Approximate values from a learned model (not calculations)

formula  space group  system  theory  enthalpy of dissolution of the solute from its elemental form [eV]
Zr  P6/mmm  dilute Cu solute  ML-DFT (r2SCAN)  0.56
cubic Ir  #225  dilute Ga solute  ML-DFT (r2SCAN)  -0.46
hexagonal Ru  #194  dilute Sb solute  ML-DFT (r2SCAN)  1.01
rhombohedral Te  #166  dilute Ca solute  ML-r2SCAN+rVV10  -2.66
Sn  I-43m  dilute Mg solute  ML-DFT (r2SCAN)  0.30
Ti  P63/mmc  dilute Sn solute  ML-DFT (r2SCAN)  -1.10
Rh  -  dilute Sn solute  ML-DFT (r2SCAN)  -0.70
Pd  -  dilute Si solute  ML-DFT (r2SCAN)  -1.83
alpha-Ta  -  dilute Zr solute  ML-DFT (r2SCAN)  0.67
rhombohedral P  #166  dilute W solute  ML-r2SCAN+rVV10  1.60
Mo  Pm-3n  dilute Ti solute  ML-DFT (r2SCAN)  -0.58
A15 W  -  dilute Si solute  ML-DFT (r2SCAN)  0.19
bcc Cr  -  dilute Mn solute  ML-DFT (r2SCAN)  0.26